Approximate values: calculated results with some random noise added.

What does approximate HSE06 give for the three-dimensional migration energy of Zr migration by the interstitial mechanism in Si (Fd-3m, diamond-cubic, charge 0, unpaired electrons: 2) (remark: At the lowest form or the saddle a carrier is only weakly bound, and spreads over much of the supercell)? 2.6 eV.
For Ag alloyed with K (T = 550 K), we find the approximate r²SCAN segregation energy at the most favourable site to be -1.18 eV.
At the approximate r²SCAN level, the segregation energy at the most favourable site for Tc in Ta at 600 K is -0.08 eV.
When diffusion of interstitial F in rhombohedral LAO (charge state +1) (remark: r2SCAN's barrier changed by +0.34 eV from the smaller supercell to the larger, so it may not be converged in the cell's size; At the highest saddle the closed shell isn't the lowest electronic state) is treated with approximate r²SCAN, the E$_m$ (3D, upper bound) is about 2.1 eV.
Note on C_Ge at the GaAs/Ge(110) heterointerface (1.46×10¹⁴ per cm²): shift in band alignment of GaAs with respect to germanium with approximate HSE06 is 0.0 eV.
Based on approximate r²SCAN, the E(2+/+) - E$_{VBM}$ for a Cl$_{O}$-O$_{i}$ pair in α-aluminum oxide (No. 167) is estimated at 0.14 eV.
For C migration by the vacancy mechanism in MgO (Fm-3m, rock-salt, on O's site, paired with a vacancy of O, charge 0, unpaired electrons: 2) (remark: If the spin changes on the way, to 0 unpaired electrons, the barrier in r2SCAN could be as low as 3.45 eV; If the spin changes on the way, to 0 unpaired electrons, the barrier in HSE06 could be as low as 3.22 eV), the three-dimensional migration energy at the approximate r²SCAN level of theory is about 4.26 eV.
Our approximate r²SCAN estimate of the rigid work of separation for a largely disordered Sr$_3$Mo gate on amorphous HfSiO$_4$, with 7 interfacial O atoms per nm² (remark: a learned potential made the glass) is 2.49 J/m^2.
